ML estimates for known or invented materials.

ML-r2SCAN gives the (210) surface of orthorhombic rubidium barium gallium carbide Rb$_3$BaGa$_4$C$_4$ in Pnma an E$_{vac}$ − E$_F$ of 2.4 eV. ML-PBEsol with spin–orbit coupling predicts that tetragonal scandium indium sulfide Sc$_2$In$_2$S in P4/m has a room-temperature resistivity of 41 micro-ohm cm. ML-r²SCAN with HSE06 band edges predicts that interstitial O (O$_{\mathrm{i}}$) in rhombohedral O$_{48}$PoTe$_{15}$ in R$\bar{3}$ (at the defect's most favorable μ limit) (remark: further charges may be stable) has an energy of defect formation with the Fermi level at the gap centre of 2.5 eV. ML-r²SCAN+rVV10 gives amorphous Te-Se-As-Sn (20 at.% Se, 19 at.% As and 7 at.% Sn, balance Te) (remark: a learned potential made the glass) an elastic modulus (E) of 19 GPa. ML-PBEsol predicts that monoclinic hafnium magnesium gallium boride Hf$_4$MgGa$_3$B$_4$ in C2/c has a shear modulus of 102 GPa. ML-r²SCANh gives monoclinic cadmium zinc sulfide Cd$_5$Zn$_7$S$_{12}$ in C2 a static dielectric constant ε$_0$ of 9. ML-r2SCAN gives amorphous strontium silicon aluminum oxide (Si/(Sr+Si+Al) = 0.38, Al/(Sr+Si+Al) = 0.17) (remark: a learned potential made the glass) a ΔE$_f$ of -3.2 eV/atom. ML-r²SCAN+rVV10 predicts that KAuCl₄ (potassium chloroaurate) in P2₁/c, No. 14 has a formation enthalpy of -1.1 eV/atom. ML-r²SCAN+rVV10 with HSE06 band edges predicts that the Ir(001)/YTaO$_4$($\bar{1}$11) (M′-fergusonite type) interface has an E$_c$ − E$_F$ at the interface of 2.4 eV. ML-r2SCAN gives Zr7Pd4Ir2B8 in Pm an estimated band gap of 0.0 eV. ML-r²SCAN with HSE06 band edges gives NbCr$_2$/Ge(110) (remark: this method failed a lab check) an E$_c$ − E$_F$ at the interface of 0.5 eV. ML-r2SCAN gives orthorhombic iridium aluminum silicide Ir$_3$Al$_2$Si$_4$ in Cmcm a ħω_p (r²SCAN) of 3.9 eV. ML-r²SCAN+rVV10 gives the (02-21) surface of C3Be5Au in R-3m a surface energy of 1.5 J m⁻². ML-r2SCAN gives Er3Nb4AlO16 in Pmn21 an ε$_∞$ (r2SCAN) of 4.7. ML-HSE06 gives KAlVF6 in Imma an optical dielectric constant of 2.0. ML-HSE06 gives Pm substituting for Ba (Pm$_{\mathrm{Ba}}$) in hexagonal BABF (BaAl(BO$_3$)F$_2$) in P$\bar{6}$2c (remark: further charges may be stable; 4f levels left out) a (+1/0) donor level above the valence band of 7.2 eV. ML-r2SCAN gives tetragonal HoK$_5$Na$_8$O$_{12}$Zn$_4$ in P4$_2$/mnm (remark: 4f levels left out) an estimated band gap of 2.2 eV. ML-r2SCAN predicts that the (01$\bar{1}$8) surface of rhombohedral titanium iron silicide Ti$_3$Fe$_8$Si in R3m has a surface energy of 2.5 J m⁻². ML-r2SCAN gives the (11$\bar{2}$3) surface of hexagonal magnesium oxide (MgO) in P6$_3$/m (from the bulk band edges) an ionisation energy of 5.9 eV. ML-r2SCAN gives orthorhombic sodium orthotantalate (Na$_3$TaO$_4$) in Pmn2$_1$ an estimated band gap of 4.5 eV. ML-r²SCAN+rVV10 predicts that the (001) surface of orthorhombic copper manganese telluride Cu$_2$MnTe$_3$ in Pmmn has an E$_{vac}$ − E$_F$ of 5.2 eV. ML-r²SCAN+rVV10 gives the (101) surface of monoclinic Cd$_7$Mg$_7$Po$_5$Te$_{12}$Zn$_3$ in P2$_1$ a surface energy of 0.4 J m⁻². ML-r2SCAN predicts that the (101) surface of monoclinic ruthenium tungsten oxide Ru$_2$WO$_6$ in P2$_1$/c has a surface energy of 1.4 J m⁻². ML-r²SCAN with HSE06's shift predicts that amorphous silicon yttrium aluminum oxide (Y/(Si+Y+Al) = 0.31, Al/(Si+Y+Al) = 0.16) (remark: a learned potential made the glass; this method failed a lab check) has an estimated band gap energy by the Tauc method of 6.4 eV. ML-r²SCAN+rVV10 on a learned potential's paths predicts that migration of the Rb vacancy in monoclinic Br$_4$ORbTa in C2 (ion charge: 2, path: the easiest) has an E$_m$ of 0.9 eV. ML-r2SCAN predicts that rhombohedral zinc orthoperiodate (Zn$_5$I$_2$O$_{12}$) in R$\bar{3}$ (at 300 kelvin) has an isotope-pure lattice thermal conductivity (LTC) of 2.7 W/m·K. ML-r²SCAN+rVV10 gives the (100) surface of Rb2Hg2CdSe4 in Pbcn an ionisation energy of 5.0 eV. ML-r2SCAN gives the (102) surface of Sr2Dy4Ag6Mo3S20 in I-42m (remark: 4f levels left out) an ionisation energy of 5.4 eV. ML-r²SCAN+U predicts that the (101) surface of orthorhombic cesium yttrium fluoride Cs$_2$YF$_5$ in Pnma (from the bulk band edges) has an ionisation energy of 7.4 eV. ML-r²SCAN+rVV10 with HSE06 band edges predicts that Pb(001) on CaZrO3(001) (orthorhombic perovskite structure) has an E$_c$ − E$_F$ at the interface of 1.9 eV. ML-HSE06 predicts that Ce on Lu's site in LuAl3O6 in P212121 (remark: further charges may be stable) has a (+1/0) donor level above the valence band of 3.4 eV. ML-r2SCAN predicts that tetragonal BiGePd$_6$Sr$_2$ in P$\bar{4}$m2 has a bare plasma frequency ω$_{pl}$ of 3.5 eV.